formula  symmetry  case  functional  remark  acceptor ionization energy (0/1-) [eV]
keutschite (AgCu$_{2}$AsS$_{4}$)  -  $\mathrm{Ge_{As}}$  ML-r2SCAN with HSE06 band edges  further charges may be stable  0.0
Ba3Ca2Si2N6  C2/c  O on N's site  ML-DD-RSH-CAM  further charges may be stable  3.2
BiGa$_{3}$(BO$_{3}$)$_{4}$  #155  $\mathrm{Mn_{Ga}}$  ML-DD-RSH-CAM  further charges may be stable  3.0
ScAl2As3  Cc  interstitial As  ML-hybrid DFT (HSE06)  further charges may be stable  1.0
YVO$_{4}$  #88  $\mathrm{N_{O}}$  ML-r2SCAN with HSE06 band edges  further charges may be stable  2.1
ordered InCuTe$_{1.5}$Se$_{0.125}$S$_{0.375}$  #5  $\mathrm{Mg_{In}}$  ML-hybrid DFT (HSE06)  further charges may be stable  0.0
KCuRh$_{2}$Se$_{4}$  #160  $\mathrm{V_{Se}}$  ML-hybrid DFT (HSE06)  further charges may be stable  0.9
K2SbAsS4  Pc  N on S's site  ML-hybrid DFT (HSE06)  further charges may be stable  1.0